These calculated values have been blurred a little, so none is exact.

In this work, the highest saddle-point energy for solute jumps for diffusion of the Mg_Ga-V_Ga complex in zinc blende GaP (q=-4) (remark: The guest and the vacancy have formal charges of one sign, so they may repel, and be kept together only by the definition; In r2SCAN a form with the empty site further from the guest, or the host further rearranged, lies up to 0.3 eV below the lowest compact form; The r2SCAN search in 216 sites also met a path whose top is at only about 1.8 eV) at the approximate DFT (r2SCAN) level is 0.87 eV.
The approximate DFT (r2SCAN) number for the highest saddle-point energy for solute jumps of diffusion of the Al_Sc-V_Sc complex in bixbyite Sc2O3 (q=-3) is 2.1 eV.
Approximate DFT (r2SCAN) puts the highest saddle-point energy for solute jumps for diffusion of B-site Zn via B vacancies in zinc-blende boron monoarsenide (net charge -4) (remark: The guest and the vacancy have formal charges of one sign, so they may repel, and be kept together only by the definition; In r2SCAN a form with the empty site further from the guest, or the host further rearranged, lies up to 0.2 eV below the lowest compact form; The r2SCAN search in 216 sites also met a path whose top is at only about 3.1 eV) at about 1.66 eV.
Within the approximate hybrid DFT (HSE06) approximation, the highest saddle-point energy for solute jumps for diffusion of the F_N-V_N complex in orthorhombic Si2N2O (q=+3) (remark: r2SCAN's barrier changed by -0.31 eV from the smaller supercell to the larger, so it may not be converged in the cell's size; The guest and the vacancy have formal charges of one sign, so they may repel, and be kept together only by the definition; At the highest saddle the closed shell isn't the lowest electronic state) takes the value 4.39 eV.
For F migration by the vacancy mechanism in SnO2 (P42/mnm, rutile, on O's site, paired with a vacancy of O, charge +1) (remark: The lowest form has the vacancy as far from the guest as the definition allows, so they may repel, and be kept together only by the definition; In r2SCAN, at the highest saddle, a mostly filled level lies 0.13 eV above the host's conduction edge, so with that method's gap the defect may not hold this charge there), approximate DFT (r2SCAN) gives the highest saddle-point energy for solute jumps as 2.09 eV.
The highest saddle-point energy for solute jumps that approximate DFT (r2SCAN) assigns to Ta migration by the vacancy mechanism in TiSi2 (Fddd, C54, on Ti's site, paired with a vacancy of Ti) is about 5.06 eV.
Turning to diffusion of the Cd_Zn-V_Zn complex in zinc blende ZnSe (q=-2), the approximate DFT (r2SCAN) highest saddle-point energy for solute jumps amounts to about 1.0 eV.
The approximate DFT (r2SCAN) number for the highest saddle-point energy for solute jumps of diffusion of the Ga_Co-V_Co complex in hcp Co is about 0.82 eV.
With exchange and correlation described by approximate hybrid DFT (HSE06), the highest saddle-point energy for solute jumps for In migration by the vacancy mechanism in Y2O3 (Ia-3, bixbyite, on Y's site, paired with a vacancy of Y, charge -3) is about 2.16 eV.
The short answer is that the approximate DFT (r2SCAN) highest saddle-point energy for solute jumps for diffusion of the Cl_O-V_O complex in monoclinic ZrO2 (q=+3) is about 1.36 eV.
In approximate DFT (r2SCAN), the highest saddle-point energy for solute jumps associated with diffusion of the Ti_Al-V_Al complex in zinc blende AlAs (q=-2) is about 0.6 eV.
Q: What is the approximate hybrid DFT (HSE06) highest saddle-point energy for solute jumps for diffusion of the Cd_Zn-V_Zn complex in zinc blende ZnSe (q=-2)? A: 0.92 eV.
